ML-r²SCAN+rVV10 predicts that the (110) surface plane of orthorhombic Na6Gd3Bi3Se4S8 (Imma) has an ionization potential of 5.12 eV.